{"formula": "Ba2Ga6O11", "sg": "Pnnm", "case": "C_O defect, in the growth that favours it most", "xc": "ML-r²SCAN with HSE06 band edges", "remark": "further charges may be stable", "defect formation enthalpy with the Fermi energy at midgap [eV]": 3.91}
{"formula": "Bi12As14Se10S5", "sg": "P63/mcm", "case": "interstitial K", "xc": "an ML model of the study of a defect (r²SCAN+rVV10, against HSE06's band edges)", "remark": "further charges may be stable", "ΔHf of the defect at EF = E_VBM + Eg/2 in its most favorable growth limit [eV]": 1.70}
{"formula": "sillenite-type Bi12GeO20", "case": "Cu_i defect", "xc": "an ML model of the study of a defect (r²SCAN, against HSE06's band edges)", "remark": "further charges may be stable", "ΔHf of the defect at EF = E_VBM + Eg/2 in its most favorable growth limit [eV]": 1.34}
{"formula": "CdGeAsP", "sg": "I212121", "case": "Li_Cd defect, in the growth that favours it most", "xc": "ML-r²SCAN with HSE06 band edges", "remark": "further charges may be stable", "defect formation enthalpy with the Fermi energy at midgap [eV]": 0.41}